Calculated results with some random noise added

alpha-Al₂O₃ (R3̄c), nearest-neighbor V_O–C_O pair | approximate HSE | transition level above valence band (0/-1) 4.59 eV
o-HfO₂ (Pca2₁), nearest-neighbor V_O–Y_Hf pair | approximate HSE | transition level above valence band (+2/+1) 0.14 eV